These calculated values have been blurred a little, so none is exact.

[approximate HSE06 + SOC] The electron barrier from the first layer into the second for the Al₀.₈₁₂₅Ga₀.₁₈₇₅As₀.₈₇₅P₀.₁₂₅/In₀.₀₆₂₅Al₀.₉₃₇₅As interface on a (001) GaAs substrate is about -0.14 eV.
For the electron barrier from the first layer into the second for the Ba₀.₅Sr₀.₅HfO₃/LaYO₃ interface on a (001) Ba₀.₅Sr₀.₅HfO₃ substrate (remark: this method failed a lab check: barrier for electrons), the approximate dielectric-dependent hybrid + SOC value is about 1.18 eV.
The short answer is that the approximate dielectric-dependent hybrid + SOC electron barrier from the first layer into the second for the Sr₀.₅Pb₀.₅SnO₃/Ba₀.₅Sr₀.₅Hf₀.₇₅Ti₀.₂₅O₃ interface on a (001) Sr₀.₅Pb₀.₅SnO₃ substrate (remark: this method failed a lab check: barrier for electrons) is 0.73 eV.
Approximate HSE06 + SOC electron barrier from the first layer into the second for the Ge/GaAs₀.₈₁₂₅P₀.₁₈₇₅ interface on a (110) Ge substrate (remark: this method failed a lab check: barrier for electrons): 0.06 eV.
Evaluating the electron barrier from the first layer into the second for the Si₀.₂₁₈₇₅Ge₀.₇₈₁₂₅/Si₀.₉₀₆₂₅Sn₀.₀₉₃₇₅ interface on a (001) Si₀.₅Ge₀.₅ substrate with approximate HSE06 + SOC gives -0.9 eV.
Using approximate HSE06 + SOC, we find that the electron barrier from the first layer into the second for the In₀.₁₂₅Al₀.₈₇₅As/AlAs interface on a (001) AlAs substrate is about -0.09 eV.
Approximate HSE06 + SOC electron barrier from the first layer into the second for MgS0.4375Se0.5625/ZnSe0.375Te0.625 on InP(001): -0.23 eV.
At the approximate HSE06 + SOC level, the electron barrier from the first layer into the second for MgS0.3125Se0.6875/Hg0.4375Zn0.5625Se0.8125Te0.1875 on InP(001) is -1.2 eV.
